Values estimated by a neural network for known or invented materials (not first-principles results)

ML-HSE06 run on RbAcSe2 [R-3m] finished: estimated band gap = 3.25 eV